Neural-network predictions for possibly hypothetical materials (not calculations).

1. Mg₃Ba₂O₇ (space group Cmc2₁, No. 36): ML-r²SCAN+U shifted to the HSE06 gap long-wavelength birefringence 0.063
2. Ce₂Te₇O₁₇Cl₂ (space group P2/c, No. 13): ML-r²SCAN shifted to the HSE06 gap long-wavelength birefringence 0.110
3. Al₂Se₅ (space group Cmcm, No. 63): ML-r²SCAN+rVV10 shifted to the HSE06 gap long-wavelength birefringence 0.90
4. BaIn₂O₄ (space group P2₁/c, No. 14): ML-r²SCAN+rVV10 shifted to the HSE06 gap long-wavelength birefringence 0.031
5. lanthanum dysprosium oxide (space group P3m1, No. 156): ML-r²SCAN shifted to the HSE06 gap long-wavelength birefringence 0.032
6. Li₂SiAs₂ (space group Ibam, No. 72): ML-r²SCAN shifted to the HSE06 gap long-wavelength birefringence 0.29
7. Mg3B2N4 (space group Pnna): ML-r²SCAN shifted to the HSE06 gap long-wavelength birefringence 0.141
8. Tl22Cu7PdF45 (space group R-3m): ML-r²SCAN shifted to the HSE06 gap long-wavelength birefringence 0.038
9. CdSnCl₆ (space group C2/m, No. 12): ML-r²SCAN+rVV10 shifted to the HSE06 gap long-wavelength birefringence 0.049
10. KGe₃P₃ (space group Pmc2₁, No. 26): ML-r²SCAN+rVV10 shifted to the HSE06 gap long-wavelength birefringence 0.261
11. Zn₂Ti₃O₈ (space group R-3m, No. 166): ML-r²SCAN shifted to the HSE06 gap long-wavelength birefringence 0.213
12. AlPaCO₆ (space group P-31c, No. 163): ML-r²SCAN shifted to the HSE06 gap long-wavelength birefringence 0.067